Estimated by a model fitted to DFT

niobium arsenide (101) on a strontium nitride iodide (0001) substrate / ML-estimated r2SCAN+rVV10 (remark: this method failed a lab check: work of separation) / work of interfacial separation: 0.37 J/m²
niobium (110) on a sodium fluoride (100) substrate / ML-estimated r2SCAN+rVV10 (remark: this method failed a lab check: work of separation) / work of interfacial separation: 0.45 J/m²
dimolybdenum nitride (001) on a Cu2ZnGeTe4 (001) substrate / ML-estimated r2SCAN+rVV10 (remark: this method failed a lab check: work of separation) / work of interfacial separation: 2.04 J/m²
dititanium carbide (110) on an indium oxyfluoride (101) substrate / ML-estimated r2SCAN+rVV10 (remark: this method failed a lab check: work of separation) / work of interfacial separation: 4.13 J/m²
Cmcm YGe3(010) on Pm-3m ScRh3(100) / ML-estimated r2SCAN+rVV10 / work of interfacial separation: 5.46 J/m²
SrGa4 (103) on a NbRu (110) substrate / ML-estimated r2SCAN+rVV10 / work of interfacial separation: 2.95 J/m²
SrTl (100) on a niobium arsenide (001) substrate / ML-estimated r2SCAN+rVV10 / work of interfacial separation: 2.68 J/m²
P63/mmc Cr2AlC(0001) on P63/mmc Zr(10-10) / ML-estimated r2SCAN+rVV10 / work of interfacial separation: 4.47 J/m²
ScRh3 (100) on a boron suboxide (10-11) substrate / ML-estimated r2SCAN+rVV10 (remark: this method failed a lab check: work of separation) / work of interfacial separation: 4.06 J/m²
beryllium (0001) on a magnesium germanide (111) substrate / ML-estimated r2SCAN+rVV10 (remark: this method failed a lab check: work of separation) / work of interfacial separation: 1.14 J/m²
R-3m PtTe(0001) on Cmcm AgCuS(001) / ML-estimated r2SCAN+rVV10 (remark: this method failed a lab check: work of separation) / work of interfacial separation: 0.7 J/m²
lanthanum oxyfluoride (100) on a potassium bromide (110) substrate / ML-estimated r2SCAN+rVV10 / work of interfacial separation: 0.42 J/m²
ruthenium (0001) on a calcium carbonate (10-14) substrate / ML-estimated r2SCAN+rVV10 (remark: this method failed a lab check: work of separation) / work of interfacial separation: 0.8 J/m²
Im-3m Cs(100) on Pm-3m YMg(100) / ML-estimated r2SCAN+rVV10 / work of interfacial separation: 0.48 J/m²
barium zincate (01-12) on a TiPtGe (100) substrate / ML-estimated r2SCAN+rVV10 / work of interfacial separation: 1.98 J/m²
Immm Nb3B4(001) on Pnma TcP3(100) / ML-estimated r2SCAN+rVV10 (remark: this method failed a lab check: work of separation) / work of interfacial separation: 3.56 J/m²
platinum digermanide (110) on a TmAu (110) substrate / ML-estimated r2SCAN+rVV10 / work of interfacial separation: 2.44 J/m²
gallium arsenide (100) on a copper niobium sulfide (100) substrate / ML-estimated r2SCAN+rVV10 / work of interfacial separation: 1.04 J/m²
gold (001)/Li-terminated lithium aluminate (101) stack / ML-estimated r2SCAN+rVV10 (remark: this method failed a lab check: a work of adhesion's change between two substrates) / work of separation (WoS): 0.63 J/m²
palladium (110) on a trinickel diselenide (10-11) substrate / ML-estimated r2SCAN+rVV10 / work of interfacial separation: 2.23 J/m²
TiAlN2 (110) [rock salt (100)] on a CuAu (101) substrate / ML-estimated r2SCAN+rVV10 / work of interfacial separation: 1.78 J/m²
Im-3m W(100) on I-42m Ag2BaGeS4(110) / ML-estimated r2SCAN+rVV10 (remark: this method failed a lab check: work of separation) / work of interfacial separation: 2.57 J/m²
lithium bromide (100) on a Na3AgO2 (001) substrate / ML-estimated r2SCAN+rVV10 / work of interfacial separation: 0.38 J/m²
ditantalum boride (001) on a manganese arsenide (10-10) substrate / ML-estimated r2SCAN+rVV10 / work of interfacial separation: 3.22 J/m²
Rh(001) on WO2(100) (tugarinovite structure) / ML-estimated r2SCAN+rVV10 (remark: this method has passed no lab check, and failed one on pairs that react) / work of separation (WoS): 2.41 J/m²
ZrMo2 (111) on a niobium diboride (0001) substrate / ML-estimated r2SCAN+rVV10 / work of interfacial separation: 6.78 J/m²
rhenium (0001)/niobium pentoxide (110) stack / ML-estimated r2SCAN+rVV10 (remark: this method failed a lab check: a work of adhesion's change between two substrates) / work of separation (WoS): 1.71 J/m²
Cmcm Nb2B3(010) on P63/mmc Ti3SiC2(0001) / ML-estimated r2SCAN+rVV10 / work of interfacial separation: 4.4 J/m²
tin (101) on a gallium arsenide (110) substrate / ML-estimated r2SCAN+rVV10 (remark: this method failed a lab check: work of separation) / work of interfacial separation: 0.83 J/m²
ruthenium diselenide (100) on a potassium niobate (100) substrate / ML-estimated r2SCAN+rVV10 / work of interfacial separation: 0.36 J/m²
holmium arsenide (100) on an indium phosphide (100) substrate / ML-estimated r2SCAN+rVV10 (remark: this method failed a lab check: work of separation) / work of interfacial separation: 1.25 J/m²
Fd-3m YPt2(100) on Fm-3m ScB12(100) / ML-estimated r2SCAN+rVV10 / work of interfacial separation: 3.89 J/m²